Rough figures, taken from calculations and perturbed at random.

The predicted solute-vacancy binding energy (positive if they attract) for gold-vacancy-assisted migration of gold-site nickel in fcc Au (remark: 2 of the search's elastic bands or relaxations gave no result, which could hide a lower path), using approximate r²SCAN, is about 0.03 eV.
Within the approximate r²SCAN approximation, the solute-vacancy binding energy (positive if they attract) for titanium-vacancy-assisted migration of titanium-site nickel in hcp Ti takes the value 0.1 eV.
We report the approximate r²SCAN solute-vacancy binding energy (positive if they attract) for rhodium-vacancy-assisted migration of rhodium-site gold in fcc Rh as 0.20 eV.
Within approximate r²SCAN, the solute-vacancy binding energy (positive if they attract) for aluminum-vacancy-assisted migration of aluminum-site magnesium in fcc Al comes to 0.0 eV.
The approximate r²SCAN data give the solute-vacancy binding energy (positive if they attract) for Zr migration by the vacancy mechanism in Ru (P63/mmc, hcp, on Ru's site, paired with a vacancy of Ru) as 0.52 eV.
The approximate r²SCAN result for the solute-vacancy binding energy (positive if they attract) of Cr migration by the vacancy mechanism in Pt (Fm-3m, fcc, on Pt's site, paired with a vacancy of Pt) (remark: In r2SCAN the guest polarises the host, so that the supercell has 14 Bohr magnetons at the lowest form, and 8 at the saddle) is about 0.04 eV.
Turning to platinum-vacancy-assisted migration of platinum-site zinc in fcc Pt, the approximate r²SCAN solute-vacancy binding energy (positive if they attract) amounts to about 0.00 eV.
Note on iridium-vacancy-assisted migration of iridium-site vanadium in fcc Ir: solute-vacancy binding energy (positive if they attract) with approximate r²SCAN is -0.3 eV.
Going by approximate r²SCAN, the solute-vacancy binding energy (positive if they attract) for gold-vacancy-assisted migration of gold-site gallium in fcc Au should be about 0.3 eV.
The predicted solute-vacancy binding energy (positive if they attract) for nickel-vacancy-assisted migration of nickel-site palladium in fcc Ni, using approximate r²SCAN, is about 0.1 eV.
